Machine-learning estimates, not calculations

We ran ML-HSE on a carbon interstitial defect paired with a vanadium interstitial defect in orthorhombic HfO2 (Pca21, orthorhombic) and found that its binding energy (positive if they attract) (C_i(-2) + vanadium_i(-1) → C_i–vanadium_i(-3)) is 0.8 eV.
We ran estimated HSE06 on Cl on C's site next to Cl on Si's site in 4H-SiC and found that its equilibrium binding energy at the valence band's top is -2 eV.
We ran surrogate HSE06 on one Li atom in an interstitial position immediately neighbouring one Hf atom in place of a host Ga atom in wurtzite GaN and found that its neutral complex dissociation energy is -0.39 eV.